ML-RPBE predicts that the (1 2 0) surface plane of orthorhombic Hf2AlSi3 (space group Amm2, No. 38) has a RPBE adsorption energy of H of -0.58 eV.

ML-r²SCAN predicts that amorphous Ni73B19Co8 (remark: a learned potential made the glass) has a formation energy relative to the pure elements of -0.03 eV atom⁻¹.

ML-r²SCAN predicts that Nb3V2Cr4C6 (space group P-1) has a bulk resistivity at room temperature of 75 uOhm cm.

ML-r²SCAN predicts that monoclinic Mg2GaAs (space group Cm, No. 8) has a bulk modulus B0 of 50.1 GPa.

an ML model of a dielectric-dependent hybrid + spin-orbit coupling predicts that the β-AlxIn1−xGaO3 (x = 0.5)/β-Ga2O3 heterojunction on a (−201) β-Al1.5Ga0.5O3 substrate (remark: this method failed a lab check) has a band offset CBM(second layer) − CBM(first layer) of 0.05 eV.

ML-r²SCAN predicts that monoclinic Ba2Mg(BO3)2 (space group C2/m, No. 12) has an ion-clamped dielectric constant of 3.23.

ML-r²SCAN predicts that tetragonal Mn3Sc4Au (space group P4_2/nmc, No. 137) has a formation energy per atom of -0.24 eV atom⁻¹.

ML-r²SCAN+rVV10 gives cubic ordered CoSb0.5P0.5 (space group F-43m, No. 216) an estimated E_gap of 0.00 eV.

ML-r²SCAN+rVV10 predicts that the (0 1 0) surface plane of monoclinic In2AlPS3 (space group Cm, No. 8) has an ionization energy of 6.05 eV.

ML-r²SCAN gives tetragonal RaScGaO4 (space group I4mm, No. 107) (at 300 kelvin) a lattice thermal conductivity κ_pure of isotopically pure material of 3.6 W/m·K.

ML-r²SCAN+rVV10 with HSE06 band edges predicts that tellurium-site iodine (ITe) in cubic PbTe (space group Fm-3m, No. 225) (at the allowed chemical potentials that minimize its formation energy) (remark: further charges may be stable) has a midgap formation energy of 0.03 eV.

ML-r²SCAN gives the (114) surface of Mg3Tl2Ge3 (space group Pnma) a work function φ of 3.97 eV.

ML-r²SCAN gives the gallium–molybdenum anti-site defect pair in orthorhombic MoGa2 (space group Fddd, No. 70) (charge: 0) an antisite pair formation energy (nearby sites) of 2.65 eV.

ML-r²SCAN gives tetragonal ScPdIn5 (space group P4/mmm, No. 123) a bulk resistivity at room temperature of 18.1 uOhm cm.

ML-HSE06 predicts that oxygen-site fluorine (FO) in monoclinic PdSiO4 (space group C2/m, No. 12) (remark: further charges may be stable) has a (+/0) level relative to the valence band maximum of 1.74 eV.

ML-r²SCAN+rVV10 gives orthorhombic Rb2AgCl3 (space group Pnma, No. 62) (remark: without LO-TO splitting) an ω_max(Γ) of 210 cm-1.

ML-r²SCAN+rVV10 gives monoclinic Cu2GeSe2S (space group Cc, No. 9) a formation energy per atom of -0.32 eV atom⁻¹.

an ML model of a learned potential predicts that amorphous Si44Y40La16 oxide has a mass density (ρ) of 4.28 g/cc.

ML-r²SCAN+rVV10 gives hexagonal KCa2AgSb2 (space group P6_3/mmc, No. 194) a formation energy per atom of -0.91 eV atom⁻¹.

ML-r²SCAN predicts that Ti3AuCN (space group P-3m1) has a bulk modulus B0 of 198 GPa.

ML-HSE06 gives trigonal SrMg5P4 (space group P-3m1, No. 164) an ion-clamped dielectric constant of 7.25.

ML-r²SCAN predicts that the (1 2 -2) surface plane of monoclinic Cs2ScTiO3N (space group P2_1/m, No. 11) has an ionization energy of 2.97 eV.

ML-r²SCAN+rVV10 predicts that monolayer PtTe2 on a HfN(100) electrode has an unrelaxed work of adhesion of 1.59 J m⁻².

ML-r²SCAN+rVV10 predicts that the (2 1 0) surface plane of cubic Cs2NiFe(CN)6 (space group Fm-3m, No. 225) (from the bulk band edges) has an ionization energy of 6.24 eV.